Estimated by a model fitted to DFT

Within surrogate r2SCAN+rVV10, P-3m1 Ag2BaS2(0001) on P-3m1 CaCd2P2(0001) is found to have a W_sep of 1.31 J m-2.
Within surrogate r2SCAN+rVV10, Pm-3m LaZn(110) on P63/mmc GaS(0001) (remark: this method failed a lab check: work of separation) is found to have a W_sep of 0.8 J m-2.
FePt(001) [P4/mmm]/Ti3InN(100) [Pm-3m] was studied in surrogate r2SCAN+rVV10, where its W_sep equals 4.73 J m-2.
Within surrogate r2SCAN+rVV10, CuAlS2(110) [I-42d]/CdSe(110) [F-43m] is found to have a W_sep of 0.42 J m-2.
Sr(10-10) [P63/mmc]/KInTe2(100) [I4/mcm] was studied in surrogate r2SCAN+rVV10 (remark: this method failed a lab check: work of separation), where its W_sep equals 1.47 J m-2.
CoSn2(110) [I4/mcm]/RhSi(110) [P213] was studied in surrogate r2SCAN+rVV10, where its W_sep equals 2.51 J m-2.
Within surrogate r2SCAN+rVV10, Ca(111) on NaF(110) (rock salt structure) (remark: this method failed a lab check: a work of adhesion's change between two substrates) is found to have a W_sep of 0.73 J m-2.
Within surrogate r2SCAN+rVV10, Zr(0001) on B-ended AlB2(0001) (aluminium diboride structure) (remark: this method has passed no lab check, and failed one on pairs that react) is found to have a W_sep of 5.23 J m-2.
Within surrogate r2SCAN+rVV10, YIr2(111) [Fd-3m]/RuAs2(010) [Pnnm] (remark: this method failed a lab check: work of separation) is found to have a W_sep of 2.98 J m-2.
ZrH2(101) [I4/mmm]/LaVO4(001) [P21/c] was studied in surrogate r2SCAN+rVV10 (remark: this method failed a lab check: work of separation), where its W_sep equals 1.04 J m-2.
Within surrogate r2SCAN+rVV10, P3112 V6C5(0001) on Pm-3m ZrRu(111) is found to have a W_sep of 4.45 J m-2.
V5Si3(110) [I4/mcm]/NbAu2(10-10) [P6/mmm] was studied in surrogate r2SCAN+rVV10, where its W_sep equals 4.56 J m-2.
Ag(110) [Fm-3m]/Cu2GeTe3(010) [Imm2] was studied in surrogate r2SCAN+rVV10, where its W_sep equals 1 J m-2.
Cu(110) [Fm-3m]/Ir(111) [Fm-3m] was studied in surrogate r2SCAN+rVV10, where its W_sep equals 3.9 J m-2.
Within surrogate r2SCAN+rVV10, Nb3B2(100) [P4/mbm]/TiO2(110) [P42/mnm] (remark: this method failed a lab check: work of separation) is found to have a W_sep of 2.57 J m-2.
P42/mnm IrO2(100) on Pm-3m BaMoO3(110) was studied in surrogate r2SCAN+rVV10, where its W_sep equals 2.63 J m-2.
P42/ncm AuBr(001) on F-43m CdS(100) was studied in surrogate r2SCAN+rVV10, where its W_sep equals 0.32 J m-2.
Within surrogate r2SCAN+rVV10, YNi2(100) [Fd-3m]/TiW(100) [Fd-3m] [bcc (100)] is found to have a W_sep of 3.6 J m-2.
Within surrogate r2SCAN+rVV10, ScAl3(110) [Pm-3m]/YZn(110) [Pm-3m] is found to have a W_sep of 2.4 J m-2.
Nb2AlC(10-10) [P63/mmc]/NbIr3(110) [Pm-3m] was studied in surrogate r2SCAN+rVV10, where its W_sep equals 3.44 J m-2.
P4132 Ta3Al2C(110) on Fd-3m Bi2Ir2O7(110) was studied in surrogate r2SCAN+rVV10, where its W_sep equals 4 J m-2.
Within surrogate r2SCAN+rVV10, MnPt(110) [P4/mmm]/DyCl3(001) [Cmcm] (remark: this method failed a lab check: work of separation) is found to have a W_sep of 0.66 J m-2.
Within surrogate r2SCAN+rVV10, Ni3C(11-23) [R-3c]/ThNi2(0001) [P6/mmm] is found to have a W_sep of 4.3 J m-2.
Within surrogate r2SCAN+rVV10, Ga2Se3(010) [Cc]/CaGa4O7(110) [C2/c] is found to have a W_sep of 1.18 J m-2.
Within surrogate r2SCAN+rVV10, Pm-3m BaSnO3(100) on I4/mcm KN3(001) is found to have a W_sep of 0.67 J m-2.
Within surrogate r2SCAN+rVV10, TaN(100) [Fm-3m]/KrF2(101) [I4/mmm] (remark: this method failed a lab check: work of separation) is found to have a W_sep of 5.01 J m-2.
NaInS2(10-14) [R-3m]/MnSe(100) [Fm-3m] was studied in surrogate r2SCAN+rVV10, where its W_sep equals 1.01 J m-2.
Fd-3m PrPt2(100) on P-3m1 SiTe2(01-11) was studied in surrogate r2SCAN+rVV10, where its W_sep equals 2.23 J m-2.
Cmcm CsCuO(110) on F-43m CdTe(110) was studied in surrogate r2SCAN+rVV10, where its W_sep equals 0.24 J m-2.
Within surrogate r2SCAN+rVV10, IrSi(101) [Pnma]/Cu2ZnGeSe4(101) [I-42m] (remark: this method failed a lab check: work of separation) is found to have a W_sep of 1.38 J m-2.
Within surrogate r2SCAN+rVV10, TbZn(100) [Pm-3m]/Nb3Al2C(100) [P4132] is found to have a W_sep of 3.47 J m-2.
TaS2(0001) [P63/mmc]/NbP(001) [I41md] was studied in surrogate r2SCAN+rVV10, where its W_sep equals 2.97 J m-2.